ML-DFT (r2SCAN) predicts that Ba6Mn2ON6 (R-3, no. 148) has a formation energy of -1.06 eV per atom.
ML-DFT (r2SCAN) gives Sr2Zr6CuSi4Ir10Se3 (P4mm, no. 99) a formation energy of -1.07 eV per atom.
ML-r²SCAN+U predicts that Sr2YCoO6 (C2) has a formation energy of -2.56 eV per atom.
ML-r²SCAN+U gives Mn2BiSbO6 (Imma, no. 74) a formation energy of -1.73 eV per atom.
ML-DFT (r2SCAN) gives intermetallic Y5IrIn4 (P4/mmm, no. 123) a formation energy of -0.66 eV per atom.
ML-r²SCAN+rVV10 predicts that La2In3S7 (C2/m) has a formation energy of -1.46 eV per atom.
ML-DFT (r2SCAN) gives As3Se4 (R-3m, no. 166) a formation energy of 0.04 eV per atom.
ML-DFT (r2SCAN) gives intermetallic Ba2RhIn (Amm2, no. 38) a formation energy of -0.36 eV per atom.
ML-DFT (r2SCAN) predicts that Gd3AuAl3Si2 (gadolinium gold aluminum silicide) (P-62m, no. 189) has a formation energy of -0.74 eV per atom.
ML-DFT (r2SCAN) gives Ti12Sn3GeO32 (C2, no. 5) a formation energy of -2.95 eV per atom.
ML-r²SCAN+D4 gives TiMn2GaC2 (P63/mmc) a formation energy of -0.43 eV per atom.
ML-DFT (r2SCAN) predicts that Li2Tc4O9 (lithium technetium oxide) (C2/c, no. 15) has a formation energy of -1.79 eV per atom.